Machine-learning estimates (not first-principles results).

[ML-r2SCAN+U] α-KLuO8W2, paired W-on-K and K-on-W antisites, charge: 0: defect formation energy E_form of a closely spaced antisite pair = 5.7 eV
[ML-HSE06 on a learned potential's paths] Cd5O15Ta4 (C2/m), vacancy-mediated Cd self-diffusion, ion charge: 2, path: the easiest: Em = 1.2 eV
[ML-DFT-r2SCAN] body-centered cubic V, Ge in dilute solid solution: enthalpy of solution from the pure element = -1.3 eV
[ML-DD-RSH-CAM] BaF5La (P2_1), missing F atom (v_F) (remark: further charges may be stable): transition level ε(0/+) measured from the VBM = 8.6 eV
[ML-r2SCAN+rVV10 with HSE06 band edges] P6_3mc Ru7B3(10-10) contact on P-31m BaSb2O6(10-11) (remark: this method failed a lab check): n-SBH = 0.9 eV
[ML-DFT-r2SCAN] Sr2Ga6BAs (I4mm): estimated band-gap energy = 0.0 eV
[ML-r2SCAN with hybrid band edges] Be0.7Ta0.3O1.45 on top of ML MoS2 (remark: a learned potential made the glass; this method failed a lab check): electron tunneling barrier = 2.2 eV
[ML-r2SCAN+U] CaNa6Ni3O12Sb2 (P2): estimated band-gap energy = 2.9 eV
[ML-DFT-r2SCAN] InO4Ta (P2/c): direction-averaged coefficient of linear thermal expansion (CLTE) at 300 K = 4 ppm/°C
[ML-DFT-r2SCAN] Mg5Pd6Si (Cmmm): ΔEf = -0.7 eV atom⁻¹
[ML-r2SCAN+rVV10 with HSE06 band edges] C2/m Al2O3(100)/R-3m ScAlCO(01-12) stack: band offset VBM(Al2O3) − VBM(ScAlCO) = -4.4 eV
[ML-HSE06+SOC] interface of Cd0.25Mg0.75Se0.6875Te0.3125 with HgxZn1−xTe (x = 0.0625) (substrate: GaSb(001)) (remark: this method failed a lab check): band offset CBM(Hg0.0625Zn0.9375Te) − CBM(Cd0.25Mg0.75Se0.6875Te0.3125) = 0.4 eV
[ML-DFT-r2SCAN] 66Al2O3-34Ta2O5 glass (mol%) (remark: a learned potential made the glass): εs = 11
[ML-r2SCAN+rVV10] MgS27Zn26 (F-43m), 300 K: κ_lat without phonon-isotope scattering = 23 W/mK
[ML-DFT-r2SCAN] Co2O8SrTi2 (P-3): compression modulus = 76 GPa
[ML-r2SCAN+rVV10] Ni(001) bonded to PbF2(111) (fluorite structure) (remark: this method failed a lab check): reversible work per unit area to separate the interface into two free surfaces = 1.0 J m-2